Estimated by a model fitted to DFT

When the Sr$_2$In$_2$O$_5$(100) [Ima2]/ZnGa$_2$O$_4$(100) [Fd-3m] interface is calculated with estimated r²SCAN+rVV10, the work of separation (WoS) is 3.17 J/m². We ran estimated r²SCAN+rVV10 on the Au(111) [Fm-3m]/ThRh$_3$(100) [Pm-3m] interface and found that its work of separation (WoS) is 3.18 J/m². When the Pt$_3$Sn(111)/B-ended MgB$_2$(0001) interface is calculated with estimated r²SCAN+rVV10 (remark: this method has passed no lab check, and failed one on pairs that react), the interfacial cleavage energy is 3.42 J/m². When the NbGe$_2$(10-11) [P6$_2$22]/Mo$_5$Si$_3$(101) [I4/mcm] interface is calculated with estimated r²SCAN+rVV10, the work of separation (WoS) is 3.24 J/m².